Estimated by a model fitted to DFT

Task: estimate the estimated HSE06 result for the Ga-Sc pair (Ga_La–Sc_La) in A-type La2O3 (remark: shallow levels aren't counted).
Answer: donor level (0/1+) above Ev 0.63 eV

Task: estimate the estimated HSE06 result for the Be-N pair (Be_i–N_i) in alpha-Al2O3 (remark: shallow levels aren't counted).
Answer: transition level (3+/4+) above Ev 0.7 eV

Task: estimate the estimated HSE06 result for the N-W pair (N_O–W_Zr) in m-ZrO2.
Answer: E_bind ((N_O-W_Zr)^0 from N_O^1- + W_Zr^1+, energy cost of separating the pair) 0.75 eV

Q: What does ML-HSE06 give for an interstitial Cr atom paired with an interstitial vanadium atom in zinc blende GaAs (remark: shallow levels aren't counted)?
A: The double donor level (1+/2+) above Ev is 0.49 eV.

Task: estimate the ML-predicted HSE06 result for C on Si's site next to interstitial K in diamond cubic Si [Fd-3m].
Answer: E_bind (neutral defects, energy cost of separating the pair) -0.21 eV

Task: estimate the ML-estimated HSE06 result for the F-Na pair (F_P–Na_i) in zinc blende InP [F-43m] (remark: shallow levels aren't counted).
Answer: donor level (0/1+) above Ev 1.31 eV

Task: estimate the ML-estimated r²SCAN result for migration of the Cr interstitial in AlLaO3 [R-3c] (rhombohedral, q=+3).
Answer: migration barrier 2.22 eV

Q: What does ML-HSE06 give for Lu on Si's site next to interstitial Co in Si2N2O [Cmc21]?
A: The E_bind ((Lu_Si-Co_i)^1+ from Lu_Si^0 + Co_i^1+, energy cost of separating the pair) is 1.81 eV.

Task: estimate the surrogate HSE06 result for the C-Ge pair (C_O–Ge_Ga) in beta-Ga2O3 [C2/m] (remark: shallow levels aren't counted).
Answer: transition level (1+/5+) above Ev 1.95 eV

Task: estimate the ML-estimated HSE06 result for the C-Cd pair (C_O–Cd_Zn) in wurtzite ZnO [P63mc] (remark: shallow levels aren't counted).
Answer: donor level (0/1+) above Ev 1.06 eV

Task: estimate the surrogate HSE06 result for the Al-Ni pair (Al_Hf–Ni_Si) in HfSiO4 [I41/amd].
Answer: E_bind (neutral defects, energy cost of separating the pair) 1.07 eV

Q: What does estimated HSE06 give for the N-Sn pair (N_O–Sn_Sr) in tetragonal TiSrO3 (remark: shallow levels aren't counted)?
A: The transition level (1-/1+) above Ev is 2.74 eV.

Q: What does surrogate HSE06 give for the Lu-O pair (Lu_Hf–O_i) in HfO2 [Pca21]?
A: The E_bind ((Lu_Hf-O_i)^1+ from Lu_Hf^1- + O_i^2+, energy cost of separating the pair) is 0.72 eV.

Task: estimate the surrogate HSE06 result for the Cd-N pair (Cd_Ga–N_P) in zinc blende GaP [F-43m].
Answer: E_bind (neutral defects, energy cost of separating the pair) 0.41 eV

Task: estimate the surrogate HSE06 result for the Mo-vacancy pair (Mo_Sc–v_Sc) in cubic Sc2O3.
Answer: E_bind (Fermi level at the conduction band minimum, energy cost of separating the pair) -0.62 eV

Task: estimate the ML-predicted HSE06 result for F on O's site next to interstitial N in α-quartz SiO2 [P3221].
Answer: E_bind ((F_O-N_i)^2+ from F_O^1+ + N_i^1+, energy cost of separating the pair) -0.92 eV

Q: What does estimated HSE06 give for the Mg-Mn pair (Mg_Ge–Mn_i) in rutile GeO2 [P42/mnm] (remark: shallow levels aren't counted)?
A: The donor level (0/1+) above Ev is 2.01 eV.

Task: estimate the ML-estimated r²SCAN result for Nb migration by the interstitial mechanism in BAs [F-43m] (zinc-blende, charge +1).
Answer: migration barrier 2.75 eV

Task: estimate the ML-predicted HSE06 result for Al on Ca's site next to interstitial vanadium (V, which isn't a vacancy) in CaF2 [Fm-3m].
Answer: E_bind ((Al_Ca-vanadium_i)^1+ from Al_Ca^1+ + vanadium_i^0, energy cost of separating the pair) 1.01 eV

Q: What does ML-predicted HSE06 give for the Zr-Fe pair (Zr_In–Fe_i) in c-In2O3?
A: The E_bind ((Zr_In-Fe_i)^3+ from Zr_In^1+ + Fe_i^2+, energy cost of separating the pair) is -0.67 eV.

Task: estimate the surrogate HSE06 result for Cu migration by the interstitial mechanism in BN [F-43m] (zinc-blende, charge 0).
Answer: migration barrier 0.58 eV

Task: estimate the ML-HSE06 result for the K-C pair (K_Cu–C_i) in Cu2O [Pn-3m].
Answer: E_bind ((K_Cu-C_i)^2+ from K_Cu^0 + C_i^2+, energy cost of separating the pair) 0.48 eV

Task: estimate the ML-HSE06 result for the Lu-S pair (Lu_W–S_Se) in 2H-WSe2.
Answer: E_bind ((Lu_W-S_Se)^1+ from Lu_W^1+ + S_Se^0, energy cost of separating the pair) 0.37 eV

Q: What does ML-predicted HSE06 give for the S-vacancy pair (S_N–v_Si) in β-Si3N4?
A: The E_bind ((S_N-v_Si)^1+ from S_N^1+ + v_Si^0, energy cost of separating the pair) is 3.53 eV.